Estimates, from a fitted model

Columns: ML-estimated C11 [gigapascals]; ML-estimated highest phonon frequency [cm⁻¹]; ML-estimated shear modulus [GPa]
ZrNbMo | 233 280 46
Fe₂S₃ | 87 409 38
BaPd | 52 139 15
HfIn2 | 146 171 46